Surrogate-model predictions

monoclinic hafnium oxide, Zr incorporated on the Hf sublattice neighboring vanadium in an interstitial position
functional: ML-predicted hybrid DFT (HSE06)
E_bind for (Zr_Hf-vanadiumᵢ)′′ from Zr_Hf× + vanadiumᵢ′′ (positive if bound): 0.28 eV